## zirconium cobalt germanide (ZrCoGe) in P-62m, #189
ML-r2SCAN, quasi-harmonic to first order results
mean linear thermal expansion at 300 K by r2SCAN: 9.6 10⁻⁶/K

## Ba5As3F in I4/mcm, #140
ML-r2SCAN and r2SCAN+rVV10 results
static dielectric constant: 30.2

## film of cubic Mg2Si(110) on cubic BaSnO3(100)
ML-r2SCAN+rVV10 with HSE06 band edges results
valence offset (film less substrate): 3.24 eV

## Ti alloyed with N (T = 850 K)
ML-DFT-r2SCAN results
free energy of segregation to grain boundaries: -0.04 eV

## Th2Al2Zn3CdNiO13 in P21/m, #11
ML-DFT-r2SCAN results
bulk modulus: 185 GPa

## Mn13Nb9NiGeB21 in P3m1, #156
ML-r2SCAN, quasi-harmonic to first order results
mean linear thermal expansion at 300 K by r2SCAN: 7.1 10⁻⁶/K

## Lu5RhGe9 in I4mm
ML-r2SCAN, from the Fermi surface results
mean plasma frequency: 3.87 eV

## CsRb3I4 in Cmmm
ML-r2SCAN+rVV10 results
hole mass: 2.48 m_e

## AlAs0.5Sb0.5/In0.5625Ga0.4375As on GaAs(001)
ML-HSE06 with spin–orbit coupling results
remark: this method failed a lab check
electron barrier from the first layer into the second: -0.45 eV

## Ag2BAlTe4 in I-4, #82, B-on-Ag antisite, in the growth that favours it most
ML-r2SCAN+rVV10 with HSE06 band edges results
remark: further charges may be stable
formation energy with Fermi level in mid gap: 2.79 eV

## Hf2SiN2 in Pnma, #62
ML-DFT-HSE06 results
estimated band gap: 0.00 eV

## titanium iron boride (Ti3FeB7) in C2, #5
ML-r2SCAN, quasi-harmonic to first order results
mean linear thermal expansion at 300 K by r2SCAN: 5.8 10⁻⁶/K

## Sr2MgAs2 in Cmc21, O on As's site
ML-r2SCAN+rVV10 with HSE06 band edges results
remark: further charges may be stable
transition level above valence band (+1/0): 1.42 eV

## potassium indium telluride (KInTe2) in C2/c, #15, Sb at the Te position
an ML model of the study of a defect (r2SCAN+rVV10, against HSE06's band edges) results
remark: further charges may be stable
defect's formation energy in mid-gap, under the growth that favours it: 0.93 eV

## hexagonal PtSb(10-11)/tetragonal Ca3BN3(110) stack
ML-r2SCAN+rVV10 results
remark: this method failed a lab check
work of separation: 1.47 J/m²

## AlAs3O9 in C2/c, #15, Si at the As position
ML-DFT-HSE06 results
remark: further charges may be stable
transition level above valence band (0/-1): 1.18 eV

## hafnium aluminum boride (Hf2AlB6) in P6/mmm, #191, (20-21) surface
ML-RPBE results
adsorption energy of H by RPBE: -0.76 eV

## TiCr4InTe11 in P3m1
ML-r2SCAN+rVV10 results
formation energy: -0.44 eV/atom

## scandium niobium silicide (ScNbSi) in Pnma, #62, migration of the Sc interstitial, path: the easiest
ML-r2SCAN on a learned potential's paths results
migration barrier: 0.59 eV

## amorphous Si68Sc32 oxynitride with 28% N
ML-DFT-HSE06 results
remark: a learned potential made the glass
estimated gap with tail states: 4.33 eV

## LiTaO3(11−20)–K(110) interface
ML-r2SCAN+rVV10 with HSE06 band edges results
electron barrier: 0.32 eV

## Na10Pb4O13 in P-1, Pb vacancy
ML-DFT-HSE06 results
remark: further charges may be stable
transition level above valence band (0/-1): 1.85 eV

## MgGeSb2 in I-42d, #122, As at the Ge position
an ML model of the study of a defect (r2SCAN+rVV10, against HSE06's band edges) results
remark: further charges may be stable
defect's formation energy in mid-gap, under the growth that favours it: 1.26 eV

## TiH2/Si(110) contact, with C segregated at the interface
ML-r2SCAN with HSE06 band edges results
remark: this method failed a lab check
electron barrier: 0.35 eV